About these data: all values are estimated by a machine-learned model of the named method and are neither calculated nor measured. Some random noise has been added.

According to ML-predicted HSE06, the binding energy for the first-neighbour pair formed by a single Cl interstitial and an extra N atom between lattice sites in cubic BN (remark: all defects neutral) equals 2.3 eV.
Next is substitutional P on the Si site at the boundary between Si(111) and a film of HfRh (relaxed from COD 1522742) (remark: an idealized interface), where ML-predicted r2SCAN puts the interfacial segregation energy (energy at the preferred interface site, taking the semiconductor interior as zero) at -0.7 eV.
For Ca5Ge3 on Si(001) with H at an interstitial site at the interface (remark: an idealized interface), the interfacial segregation energy (energy at the preferred interface site, taking the semiconductor interior as zero) at the ML-predicted r2SCAN level of theory is -1.3 eV.
The ML-predicted HSE06 number for the overall binding energy of the vacancy-dopant cluster N2MgV in germanium (remark: all defects neutral) is 4.8 eV.
Checked the ML-predicted HSE06 binding energy (cost of moving the two defects far apart, all species neutral) for the B_i defect next to a single Sc atom replacing Ge in SiGe (F-43m) and got 4.3 eV.
Turning to the W(110)/MoN(10-11) (δ-MoN structure) boundary decorated with 0.17 ML of C (remark: not checked against measurements), the ML-predicted r2SCAN relaxed separation energy per unit area amounts to 3.7 J/m².
The predicted segregation energy per atom (most stable interface position minus a position inside the semiconductor) for Ga on a host lattice site at the interface of amorphous Y2O3 on Si(001) (remark: an idealized interface; a learned potential made the glass), using ML-predicted r2SCAN, is -0.05 eV.
Going by ML-predicted HSE06, the pair binding energy (energy of the isolated neutral defects minus that of the neutral pair) for a vacancy on the N sublattice in the first coordination shell of one Au atom in place of a host N atom in orthorhombic Si2N2O should be 2.5 eV.
The value we adopt for the ML-predicted HSE06 defect-pair binding energy (all species neutral, positive for attraction) of a defect pair in bixbyite Y2O3 with Be occupying one Y site next to one Co atom in an interstitial position is about 5.8 eV.
For the interface segregation energy (lowest-energy interface site minus semiconductor bulk site) of a single Na interstitial at the junction of ZrVSi and Si(110) (remark: an idealized interface), ML-predicted r2SCAN yields -0.4 eV.
Note on the nearest-neighbour configuration of interstitial Zn and Cd on the Si sublattice in 3C-SiC: pairing energy (isolated neutral defects minus neutral pair, positive if bound) with ML-predicted HSE06 is 3.4 eV.
